Predictions of a model fitted to DFT

| Formula | Space group | Functional | Plasma frequency ω_p [eV] |
|---|---|---|---|
| Mg2Sn3Au3 | R-3m | ML-r2SCAN | 6.1 |